## single-layer SnSe in contact with HfTe2
ML-r2SCAN+rVV10 with HSE06 band edges results
remark: this method failed a lab check
Schottky barrier Φn: 1.44 eV

## HfAl3 on InAs(110)
ML-r2SCAN with HSE06 band edges results
remark: this method failed a lab check
Schottky barrier Φn: -0.49 eV

## Ce2CdO2Se2 (space group P42/nmc)
ML-r2SCAN+U and HSE06 results
total (electronic + ionic) dielectric constant: 22.3

## In0.875Al0.125P/CdS on InP(001)
ML-HSE06 + SOC results
remark: this method failed a lab check
conduction-band edge of CdS above that of In0.875Al0.125P: -0.38 eV

## PrPt2(100) on a trigonal La2O3(01-11) substrate
ML-r2SCAN+rVV10 with HSE06 band edges results
remark: this method failed a lab check; 4f levels left out
Schottky barrier Φn: 1.86 eV

## monolayer BiOCl on Al(100)
ML-r2SCAN+rVV10 with HSE06 band edges results
remark: this method failed a lab check
Schottky barrier Φn: -0.20 eV

## AlP/In0.5625Al0.4375As0.9375P0.0625 heterojunction, coherently strained to (001)-oriented Hg0.3125Cd0.6875S
ML-HSE06 + SOC results
remark: this method failed a lab check
conduction-band edge of In0.5625Al0.4375As0.9375P0.0625 above that of AlP: 0.24 eV

## W2Y2Li15N9Cl6 (space group Immm), (0 0 1) surface, from the bulk band edges
ML-HSE results
valence band maximum below the vacuum level: 5.49 eV